# Values estimated by a neural network (not calculations)

crystal	space group	system	theory	percent of lattice heat conduction due to interband phonon tunneling
Ca6RuS8	#225	temp. 300 K	ML-r2SCAN+U	6
Te3Sb2	#164	temp. 300 K	ML-r2SCAN+rVV10	9
MnInO4	#12	temp. 300 K	ML-r2SCAN+U	3
Ca3PaCoN6	#12	temp. 300 K	ML-r²SCAN	9
DyGaO3	#185	temp. 300 K	ML-r²SCAN	4
Pb2P2S6	#14	temp. 300 K	ML-r²SCAN	33
K2CdSiO4	#31	temp. 300 K	ML-r²SCAN	24
Ag2CdSiTe3Se	#8	temp. 300 K	ML-r2SCAN+rVV10	20
SrNiPtF6	P-31c	at 300 K	ML-r2SCAN+U	12
TmOI	#129	temp. 300 K	ML-r2SCAN+rVV10	1
Sr2Pu2Te5	#164	temp. 300 K	ML-r2SCAN+rVV10	4
NaLi7U7Rh8WO40	#9	temp. 300 K	ML-r²SCAN	10